Approximate values: calculated results with some random noise added.

For B for Ge in plane 4 (site 6, with 2 Ge and 2 Si as neighbours) at a contact of amorphous Ti0.50(Si,Ge)0.50 on Si0.5Ge0.5, wide sample 6, approximate r2SCAN (VASP, relaxed) gives the segregation energy relative to the bulk as 0.16 eV.
The approximate r2SCAN (VASP, relaxed) data give the segregation energy relative to the bulk for Sn for Si in plane 4 (site 8, with 4 Si as neighbours) at a contact of amorphous Ti0.50Si0.50 on Si, wide sample 9 as 0.10 eV.
[approximate r2SCAN (VASP, relaxed)] The segregation energy relative to the bulk for In for Si in plane 5 (site 4, with 4 Si as neighbours) at a contact of amorphous Ti0.33Si0.67 on Si, sample 4 is -0.27 eV.
The value we adopt for the approximate r2SCAN (Ansatz, on VASP's structure) segregation energy relative to the bulk of a substitutional tin impurity at the a-Ti0.50(Si,Ge)0.50-on-Si0.5Ge0.5 contact (sample 13, atomic plane 4, Si site 1, first shell of 2 Ge and 2 Si) is about 0.35 eV.
Approximate r2SCAN (VASP, relaxed) predicts the segregation energy relative to the bulk for the P-on-Si defect in atomic layer 5 (site 8, next to 4 Si atoms) of the Si/amorphous Ti0.50Si0.50 junction, wide sample 1 to be -0.1 eV.
For a substitutional arsenic impurity at the a-Ti0.33(Si,Ge)0.67-on-Si0.5Ge0.5 contact (sample 2, atomic plane 1, Si site 1, first shell of 2 Ge and 2 Si), the segregation energy relative to the bulk expected from approximate HSE06 with spin–orbit coupling is -1.02 eV.
Note on As for Ge in plane 3 (site 2, with 3 Ge and 1 Si as neighbours) at a contact of amorphous Ni0.50(Si,Ge)0.50 on Si0.5Ge0.5, sample 3: segregation energy relative to the bulk with approximate HSE06 with spin–orbit coupling is about -1.17 eV.
The approximate r2SCAN (VASP, relaxed) number for the segregation energy relative to the bulk of substitutional P on Ge site 6 (7 Ti, 1 Ge and 1 Si neighbors) in the amorphous Ti0.50(Si,Ge)0.50 contact film on Si0.5Ge0.5 (sample 4) is about -1.35 eV.
